Estimates for ideal, clean interfaces

Within ML-r2SCAN+rVV10, VTc(110) covered by YGa2(0001) is found to have an interfacial work of separation of 3.3 J/m^2.

the CoSi(001)–Au(001) interface was studied in ML-r2SCAN+rVV10 (remark: this method has passed no lab check, and failed one on pairs that react), where its interfacial work of separation equals 2.5 J/m^2.

RbSmSe2(0001) covered by cubic GeTe(111) was studied in ML-r2SCAN+rVV10, where its interfacial work of separation equals 0.5 J/m^2.

Fm-3m Cu(111) on Immm V3B4(001) was studied in ML-r2SCAN+rVV10, where its interfacial work of separation equals 3.8 J/m^2.

LaSF(001) covered by Ir(111) was studied in ML-r2SCAN+rVV10 (remark: this method failed a lab check: work of separation), where its interfacial work of separation equals 1.8 J/m^2.

Within ML-r2SCAN+rVV10, LaAsTe(001) covered by CaZn2P2(10-11) is found to have an interfacial work of separation of 0.9 J/m^2.

Within ML-r2SCAN+rVV10, RbYS2(0001) covered by YGa2(10-11) (remark: this method failed a lab check: work of separation) is found to have an interfacial work of separation of 0.3 J/m^2.

Within ML-r2SCAN+rVV10, CsAu(110) covered by InAs(110) is found to have an interfacial work of separation of 0.6 J/m^2.

Within ML-r2SCAN+rVV10, SiS2(010) covered by BaSrTi2O6(100) [perovskite (110)] is found to have an interfacial work of separation of 0.3 J/m^2.

Pm-3m Cu3Au(111) on P42/mnm RuO2(100) was studied in ML-r2SCAN+rVV10, where its interfacial work of separation equals 1.7 J/m^2.

ThOTe(001) covered by TaMoN(001) was studied in ML-r2SCAN+rVV10 (remark: this method failed a lab check: work of separation), where its interfacial work of separation equals 0.7 J/m^2.

Within ML-r2SCAN+rVV10, Fm-3m Rh(111) on Pa-3 SrN2O6(111) (remark: this method failed a lab check: work of separation) is found to have an interfacial work of separation of 0.6 J/m^2.

NbRu(110) covered by HfSi2(010) was studied in ML-r2SCAN+rVV10, where its interfacial work of separation equals 4.9 J/m^2.

Fm-3m Fe3Al(100) on P63/mmc PtSb(10-10) was studied in ML-r2SCAN+rVV10, where its interfacial work of separation equals 2.9 J/m^2.

Within ML-r2SCAN+rVV10, TbMg(110) covered by SrRuO3(010) is found to have an interfacial work of separation of 4.7 J/m^2.

BP(110) covered by NiSi2(110) was studied in ML-r2SCAN+rVV10 (remark: this method failed a lab check: work of separation), where its interfacial work of separation equals 2.4 J/m^2.

Within ML-r2SCAN+rVV10, Nd2O2S(0001) covered by GaS(0001) is found to have an interfacial work of separation of 0.4 J/m^2.

Within ML-r2SCAN+rVV10, Cs2P3(111) covered by Ge4As2Te7(0001) is found to have an interfacial work of separation of 0.3 J/m^2.

WP2(021) covered by CoPt(001) was studied in ML-r2SCAN+rVV10, where its interfacial work of separation equals 4.1 J/m^2.

InN(10-10) covered by CoS2(100) was studied in ML-r2SCAN+rVV10 (remark: this method failed a lab check: work of separation), where its interfacial work of separation equals 1.2 J/m^2.

AuSn(10-11) covered by WSi2(001) was studied in ML-r2SCAN+rVV10, where its interfacial work of separation equals 2.2 J/m^2.

Si(110) covered by NdGaO3(001) was studied in ML-r2SCAN+rVV10, where its interfacial work of separation equals 2.1 J/m^2.

Within ML-r2SCAN+rVV10, GdScO3(100) covered by SrRuO3(010) (remark: this method failed a lab check: work of separation) is found to have an interfacial work of separation of 2 J/m^2.

RuGe(100) covered by BaSe(100) was studied in ML-r2SCAN+rVV10, where its interfacial work of separation equals 1.5 J/m^2.